Machine-learning estimates, not calculations

Compound	Functional	W_sep [J m⁻²]
hexagonal Re(0001)/hexagonal Mo₂GaC(0001)	ML-r2SCAN+rVV10	5.68
NaCl-type InTe(111)/trigonal Co₂AlSi₂(01-11)	ML-r2SCAN+rVV10	1.29